Machine-learning estimates, not calculations

Compound; Method; Remark; Work of separation [J/m²]
hexagonal BaAg₅(112̄1) grown on tetragonal HfSiS(001); surrogate r²SCAN+rVV10; -; 0.8
rhombohedral Ni₃S₂(101̄1) grown on cubic BeS(110); surrogate r²SCAN+rVV10; this method failed a lab check: work of separation; 0.4
Ni(111) coating on B-terminated HfB₂(0001) (aluminium diboride structure); surrogate r²SCAN+rVV10; this method has passed no lab check, and failed one on pairs that react; 5.2
MAX-phase Ti₂AlN(0001) grown on hexagonal Ta₂GaC(0001); surrogate r²SCAN+rVV10; -; 5.8